Estimates, from a fitted model

For each compound: ML-estimated Debye characteristic temperature [kelvin]; ML-estimated thermal conductivity [W/(m K)]; ML-estimated linear thermal expansion coefficient [10⁻⁶/K]; ML-estimated enthalpy of formation [eV/atom]; ML-estimated melting point [K]
CuOs: 361 52 9.2 0.20 1800
Ce3Si4Ni29B10: 424 9.6 10.6 -0.46 1600
Fe0.41Al0.59 (Fm-3m): 575 9.3 13.5 -0.30 1500
Ga0.9Mo0.1B2: 628 26.5 10.3 -0.03 1500
CoSi0.92As0.08: 598 8.7 10.4 -0.46 1600
Mn2Sb0.98Ge0.02: 226 4.64 32.6 -0.10 1200
Sn0.2Pb0.8: 108 18.2 26.2 -0.03 520
AlBeO (F-43m): 798 43.0 11.5 -1.8 1600